These calculated values have been blurred a little, so none is exact

| crystal | symmetry | case | theory | remark | result |
|---|---|---|---|---|---|
| 3C-silicon carbide | - | migration of the Se<sub>Si</sub>–Va<sub>Si</sub> pair, q=0, unpaired electrons: 2 | approximate r2SCAN | In r2SCAN the search met a form with two or more host atoms on other elements' sites, 1.6 eV under the path's top | three-dimensional migration energy 5.61 eV |
| wurtzite AlN | P63mc | O on N's site next to Sc on Al's site | approximate HSE06 | - | association energy for neutral pair from neutral constituents (energy released on pairing) 0.96 eV |